Estimated by a model fitted to DFT

At the ML-predicted HSE06 level, the Si_In-Si_O complex in bixbyite In2O3 (remark: shallow levels aren't counted) shows a transition level above valence band (+1/0) of 2.35 eV.
At the ML-predicted HSE06 level, a complex of Ag occupying one La site and Ti at a site normally held by La at nearest-neighbour separation in hexagonal La2O3 (remark: shallow levels aren't counted) shows a transition level above valence band (-2/-3) of 4.62 eV.
According to ML-predicted HSE06, the first-neighbour pair formed by Zn substituting for Al and the Be_Al substitutional defect in sapphire (Al2O3) has a binding energy (attraction positive) for Be_Al(+1) + Zn_Al(+1) → Be_Al–Zn_Al(+2) of 0.13 eV.
According to ML-estimated HSE06, the Mg_Ge-S_O complex in rutile GeO2 (remark: shallow levels aren't counted) has a +4/+2 level, VBM-referenced of 1.12 eV.
At the surrogate HSE06 level, the Ni_i defect and S occupying one N site on neighbouring sites in wurtzite AlN shows a binding energy of the pair in charge state -1 of 0.87 eV.
According to ML-predicted HSE06, Ca on Ga's site next to Sn on Ga's site in β-Ga2O3 (remark: shallow levels aren't counted) has a position of the +1/0 level above the VBM of 0.48 eV.
According to ML-estimated HSE06, Se_O bound to a nearest-neighbour O vacancy [-2] in bixbyite Sc2O3 has a kinetic barrier to long-range diffusion of 3.57 eV.
At the ML-HSE06 level, one Mg atom in place of a host In atom and the Cu_i defect on neighbouring sites in zinc-blende InP shows a Fermi-level-dependent binding energy at the valence band's top of 0.48 eV.